Predictions of a model fitted to DFT for known or invented materials (not first-principles results).

With ML-r²SCAN+rVV10 shifted to the HSE06 gap, we obtain for triclinic O8H18N2S (space group #2) an energy at which direct absorption first reaches 10 per micrometre of 8.74 eV. With ML-r²SCAN+rVV10 shifted to the HSE06 gap, we obtain for Ba3RhS4Cl (space group Pnma) an energy at which direct absorption first reaches 10 per micrometre of 2.04 eV. Calculations on monoclinic Cs3LuI6 (cesium lutetium iodide) (space group #5) with ML-r²SCAN+rVV10 shifted to the HSE06 gap yield an energy at which direct absorption first reaches 10 per micrometre of 5.01 eV. With ML-r²SCAN+rVV10 shifted to the HSE06 gap, we obtain for monoclinic RbAlTe3 (rubidium aluminum telluride) (space group #14) an energy at which direct absorption first reaches 10 per micrometre of 2.60 eV. With ML-r²SCAN+U shifted to the HSE06 gap, we obtain for BaCd2V2O8 (space group I41/acd) an energy at which direct absorption first reaches 10 per micrometre of 4.93 eV. With ML-r²SCAN shifted to the HSE06 gap, we obtain for Tb2Pd2O7 (space group Fd-3m) an energy at which direct absorption first reaches 10 per micrometre of 3.22 eV. With ML-r²SCAN shifted to the HSE06 gap, we obtain for monoclinic Ba2CaCuIn2F14 (space group #15) an energy at which direct absorption first reaches 10 per micrometre of 8.33 eV. With ML-r²SCAN+rVV10 shifted to the HSE06 gap, we obtain for BaGe2F6 (space group C2/m) an energy at which direct absorption first reaches 10 per micrometre of 5.46 eV.